Properties predicted by machine learning for possibly hypothetical materials (not calculations):

Q: What does ML-r2SCAN+rVV10 give for ordered Li2Cd0.5Zn0.5S2 in #111 (temperature: 300)?
A: The κ_L (avg., isotopically pure, 300 K, r2SCAN-BTE) is 5.5 W m⁻¹ K⁻¹.

Q: What does ML-r2SCAN+rVV10 with HSE06 band edges give for Fm-3m PbS(100) on a R3m CsGeI3(11-20) substrate, coincidence cell 2?
A: The ΔE_v (PbS relative to CsGeI3) is 0.81 eV.

Task: estimate the ML-DFT-r2SCAN result for ordered Sr0.8Ca0.2F2 in #87.
Answer: static dielectric constant ε_0 6.9

Q: What does ML-DFT-r2SCAN give for Zr3B2 in #127?
A: The average linear thermal expansion coefficient at 300 K is 6.5 ppm/°C.

Task: estimate the ML-DFT-HSE06 result for a Br vacancy (V_Br) in Rh3SBr7 in #156 (remark: further charges may be stable).
Answer: transition level ε(+/0) measured from the VBM 0.82 eV

Q: What does ML-r2SCAN+D3 give for non-crystalline As22Ga11S32Se35 (remark: a learned potential made the glass)?
A: The energy of formation (E_form) is -0.17 eV/atom.

Q: What does ML-DFT-HSE06 give for a (001) slab of Zn2GeTeS5 in #2 (from the bulk band edges)?
A: The ionisation energy is 5.90 eV.

Q: What does ML-DFT-r2SCAN give for a (201) slab of Lu2Sb3N7 in #113?
A: The surface formation energy is 1.26 J m⁻².